# Learned estimates of DFT results for possibly hypothetical materials (not first-principles results)

With ML-r2SCAN+rVV10, we obtain for amorphous Si77La23 oxynitride with 75% N (remark: a learned potential made the glass) a dens. of 4.00 g/cm3.